Estimated by a model fitted to DFT

Within surrogate HSE06 hybrid DFT, the Be-Hf pair (Be$_{\mathrm{i}}$–Hf$_{\mathrm{Al}}$) in wurtzite aluminium nitride is found to have a pairing energy (positive if bound) for (Hf$_{\mathrm{Al}}$-Be$_{\mathrm{i}}$)′ formed from Hf$_{\mathrm{Al}}$′ + Be$_{\mathrm{i}}^{×}$ of 1.21 eV.